Estimates for ideal, clean interfaces

Q: What does ML-estimated r²SCAN+rVV10 give for the NiMnSb(110) (F-43m)/magnesium stannide (111) (Fm-3m) interface (remark: this method failed a lab check: work of separation)?
A: The ideal work of separation (W_sep) is 1.2 J/m².

Q: What does ML-estimated r²SCAN+rVV10 give for the LaRh2(111) (Fd-3m)/Ca4Sb2O(001) (I4/mmm) interface (remark: this method failed a lab check: work of separation)?
A: The ideal work of separation (W_sep) is 1.5 J/m².

Task: estimate the ML-estimated r²SCAN+rVV10 result for R-3 CaSnO3(0001) on P63/mmc MoS2(0001).
Answer: ideal work of separation (W_sep) 0.5 J/m²

Q: What does ML-estimated r²SCAN+rVV10 give for I41/amd Sn(110) on Fm-3m LaMg3(111)?
A: The ideal work of separation (W_sep) is 2.2 J/m².

Q: What does ML-estimated r²SCAN+rVV10 give for silver(001) on a hafnium disilicide (111) (C49 type) substrate (remark: this method has passed no lab check, and failed one on pairs that react)?
A: The separation work is 2 J/m².

Task: estimate the ML-estimated r²SCAN+rVV10 result for the SrNbO3(100) (Pnma)/Gd2BiO2(001) (I4/mmm) interface.
Answer: ideal work of separation (W_sep) 1.9 J/m²

Task: estimate the ML-estimated r²SCAN+rVV10 result for the aluminum(111) (Fm-3m)/HgCdO2(11-1) (C2/m) interface (remark: this method failed a lab check: work of separation).
Answer: ideal work of separation (W_sep) 2.6 J/m²

Q: What does ML-estimated r²SCAN+rVV10 give for the zirconium monotelluride (10-10) (P-6m2)/Y3TaO7(010) (C2221) interface (remark: this method failed a lab check: work of separation)?
A: The ideal work of separation (W_sep) is 0.9 J/m².